Estimates, from a fitted model

Each compound, then its ML-estimated dielectric constant ε_∞
ordered Ba8Si2SnSe11.5S1.5 | 5.5
BaTiTeO6 | 3.61
Cu0.925In0.74Ga0.185Mn0.15Se2 | 8.0
Al0.07Ga0.93N (aluminum gallium nitride) | 5.0
AgBrCs6Hg9I24 | 4.39
LaAg2PS5 | 6.1
Mg0.33Fe0.67O | 4.46
Rb8GeMo6O24 | 2.98
Tb3AuS6 | 7.3
Cr2Fe0.4Cu0.6S4 | 11.4
Ba3YAl3O9 | 3.22
Nb4Ga2O13 (niobium gallium oxide) [P21/c] | 5.1
BaSb3 (barium antimonide) [Im-3] | 17.3
Ge2In2Te4Se | 17.6
Sr8Zn(BN2)6 | 3.89
KTl4HgBr7 | 4.51
Fe0.6975Co0.2325O (iron cobalt oxide) | 5.9
CaCu3Ti4S12 (calcium copper titanium sulfide) | 13.0
CsHg3F7 (cesium mercury fluoride) | 2.69
CsTb2TlIn2O8 | 4.17
Al0.67B0.33N | 4.23
LiSb2Se2O10 | 3.43
MgTeF3 | 2.91
DyFe3(LaO3)4 | 5.2
Ga2NiSe4 (gallium nickel selenide) | 8.2
ScGe6N5 | 8.8
Na4FeF7 (sodium iron fluoride) | 1.89
Mn2AgF9 (manganese silver fluoride) | 2.92
Cu0.3Ni0.7WO4 | 4.89
Sm2ZnO4 (samarium zinc oxide) [I4/mmm] | 4.21
Rb2CeCl5 (rubidium cerium chloride) [Pnma] | 2.54
Ba2Mg2SiRh4S12 | 7.7